Estimated by a model fitted to DFT

When the Na_i–C_Hf complex in monoclinic hafnia (P21/c) is calculated with ML-estimated HSE06 (remark: shallow levels aren't counted), the ε(-1/-3) − Ev is 4.61 eV.

When the Si_O–Ge_Al complex in corundum (aluminum oxide) is calculated with ML-estimated HSE06 (remark: shallow levels aren't counted), the ε(-1/-3) − Ev is 6.66 eV.